These calculated values have been blurred a little, so none is exact

## rutile GeO2 [P42/mnm], Ga_{Ge}–Ga_{Ge} center
approximate HSE06 results
transition level ε(0/1−) measured from the VBM: 0.36 eV

## zinc-blende CdTe [F-43m], Ga_{Cd}–In_{Cd} center
approximate HSE06 results
E_bind (EF = Ev + Eg/2, positive = bound): -0.08 eV

## zincite (ZnO), Cu_{Zn}–V_{O} center
approximate HSE06 results
transition level ε(2+/1+) measured from the VBM: 1.76 eV

## h-BN [P63/mmc], B_{N}–Mg_{B} center
approximate HSE06 results
remark: B_N–Mg_B(-3) has rearranged away from the named sites; B_N–Mg_B(-3) may not be converged
E_bind (n-type limit, EF = Ec, positive = bound): -0.03 eV

## rutile SnO2 [P42/mnm], vacancy of Sn next to interstitial H
approximate HSE06 results
remark: v_Sn–H_i can rearrange into a lower defect; v_Sn can rearrange into a lower defect
E_bind (V_{Sn} (q = -3) + H_{i} (q = +1) → (V_{Sn}-H_{i}) (q = -2), positive = bound): 3.09 eV

## zinc-blende BAs, Na_{i} diffusion, charge state +1
approximate HSE06 results
three-dimensional migration energy: 2.06 eV

## beta-Ga2O3 [C2/m], C_{O}–Si_{Ga} center
approximate HSE06 results
E_bind (neutral pair from neutral constituents, positive = bound): 0.96 eV

## w-AlN, Zn_{Al}–V_{Al} center
approximate HSE06 results
remark: Zn_Al–v_Al can rearrange into a lower defect; v_Al can rearrange into a lower defect
E_bind (neutral pair from neutral constituents, positive = bound): 0.57 eV

## diamond cubic Si, As_{Si}–C_{i} center
approximate HSE06 results
transition level ε(0/1−) measured from the VBM: 0.39 eV

## zinc-blende GaSb, diffusion of Ga-site Al via Ga vacancies, charge state -3
approximate HSE06 results
three-dimensional migration energy: 2.31 eV

## monoclinic ZrO2 [P21/c], Cl_{O}–N_{O} center
approximate HSE06 results
remark: Cl_O–N_O(+6) may not be converged
E_bind (Cl_{O} (q = +1) + N_{O} (q = +5) → (Cl_{O}-N_{O}) (q = +6), positive = bound): -0.06 eV

## beta-Si3N4 [P63/m], Al on Si's site next to C on N's site
approximate HSE06 results
E_bind (Al_{Si} (q = 0) + C_{N} (q = +1) → (Al_{Si}-C_{N}) (q = +1), positive = bound): -0.22 eV